Formula & Symmetry & Theory & Imaginary part of the interband dielectric function at 1.25 eV \\
\hline
UNb3Zn8Ge4 & P-3m1 & ML-DFT-r2SCAN & 25.9 \\
AlPt6Ir & P4/mmm & ML-DFT-r2SCAN & 44.6 \\
Ga3Au2IrZrY2 & Amm2 & ML-DFT-r2SCAN & 21.3 \\
HfIr2Sc & Fm-3m & ML-DFT-r2SCAN & 18.1 \\